Surrogate-model predictions

According to estimated r2SCAN meta-GGA, diffusion of the Se_O-V_O complex in anatase TiO₂ in I4₁/amd (q = 0) has a migration barrier of 2.75 eV.

At the surrogate r2SCAN meta-GGA level, interstitial argon diffusion in zinc-blende CdTe in F4̄3m (q = 0) shows a migration barrier of 0.72 eV.

According to ML-HSE06 hybrid DFT, Cr migration by the interstitial mechanism in HfO2 in Pca21 (polar orthorhombic, charge +2) has a migration barrier of 2.74 eV.

According to surrogate r2SCAN meta-GGA, interstitial silicon diffusion in zinc-blende GaP in F4̄3m (q = 0) has a migration barrier of 0.78 eV.

At the estimated HSE06 hybrid DFT level, interstitial molybdenum diffusion in tetragonal ZrO₂ in P4₂/nmc (q = +2) shows a migration barrier of 2.18 eV.

According to surrogate r2SCAN meta-GGA, interstitial arsenic diffusion in θ-Al₂O₃ in C2/m (q = 0) has a migration barrier of 0.18 eV.

At the ML-predicted r2SCAN meta-GGA level, interstitial silver diffusion in wurtzite GaN in P6₃mc (q = +1) shows a migration barrier of 0.79 eV.

At the estimated HSE06 hybrid DFT level, Hf migration by the interstitial mechanism in Ge in Fd-3m (diamond-cubic, charge 0) shows a migration barrier of 1.8 eV.